Machine-learning estimates, not calculations

crystal; system; method; binding energy associated with Si_O(+2) + Li_i(+1) → Si_O–Li_i(+3) [eV]
m-HfO2; Si substituting for O next to a Li atom at an interstitial site; estimated HSE06; 0.05